README: all listed values are machine-learned estimates of what the stated method would give and should not be cited as calculations or measurements. Some random noise has been added.

The neutral-state binding energy for the nearest-neighbour pair of the S_i defect and La on the Si sublattice in Si3N4 (P63/m), according to surrogate HSE06, is 1.5 eV.
System: one Cl atom in place of a host As atom and an extra Zr atom between lattice sites on neighbouring sites in zinc-blende AlAs; functional: surrogate HSE06; complex binding energy (sum of the two neutral formation energies minus that of the neutral pair): 0.8 eV.
The table lists the surrogate HSE06 defect-defect binding energy for the first-neighbour pair formed by an extra Nb atom on the monolayer and Ag substituting for Mo in monolayer MoS2 (remark: all defects neutral) as about 5.70 eV.
Surrogate HSE06 puts the binding energy (energy released when two neutral defects form a neutral pair) for a defect pair in 3C-SiC with the Pd interstitial next to an interstitial Ni atom at 2.0 eV.
Surrogate HSE06 | the first-neighbour pair formed by S occupying one O site and Ru at a site normally held by Sc in Sc2O3 | binding energy (neutral pair relative to its separate neutral parts, positive if bound) | 1.6 eV
Surrogate HSE06 | In occupying one Mo site and the Se monovacancy in adjacent positions in the monolayer MoSe2 lattice (remark: all defects neutral) | pairwise binding energy | 2.1 eV
We consider monolayer WSe2 containing an adsorbed Cl atom and Au on the W sublattice as nearest neighbours, for which the surrogate HSE06 pairing energy (isolated neutral defects minus neutral pair, positive if bound) is 1.3 eV.
Property: pair binding strength (energy by which the neutral pair lies below its separate neutral constituents); system: interstitial Mn and Y on the Al sublattice side by side in wurtzite AlN; surrogate HSE06 value: about 0.6 eV.
For reference, the surrogate HSE06 pairwise binding energy for a defect pair in WS2 (P63/mmc) with the Al interstitial next to one Zr atom in an interstitial position (remark: all defects neutral) is about 0.3 eV.
Surrogate HSE06 puts the association energy (energy released on pairing, with all species neutral) for a defect pair in CaF2 (Fm-3m) with Li occupying one Ca site next to one Sb atom in place of a host F atom at 3.9 eV.
[surrogate HSE06] The defect-pair binding energy for the Bi_O substitutional defect immediately neighbouring the B_i defect in rock-salt MgO (remark: all defects neutral) is 5.3 eV.
Next is the nearest-neighbour pair of Zn substituting for Si and the Nb-on-Si substitution in Si3N4, where surrogate HSE06 puts the defect binding energy (pair and separate parts all uncharged, positive means bound) at 4.8 eV.
